Estimates, from a fitted model

Each compound, then its ML-estimated band gap [eV]
Al0.85Ga0.15As0.8Sb0.2 = 1.8
ScV4O8 = 0.45
NaBiP2Se6 = 1.4
Cu0.9Ag0.1GaTe2 = 1.3
RbW2O6 = 2.5
CsAlS3 = 3.2
CdGaSbTe (R3m) = 0.9
Gd2FeBrO4 = 2.2
Ti4Cd2O11 = 3.2
Al4As4N3O16 (Iba2) = 4.9
Ba3Sn0.3Bi2.7Se8 (Pnma) = 0.9
MnGa2S3Se = 3.3
SnH5CI2.4Br0.6N2 = 1.7
InAg1.65K0.1Sb5.75Se11 = 1.0
Hg3PS4Br = 2.6
K2TiBr2Cl4 (Fm-3m) = 2.0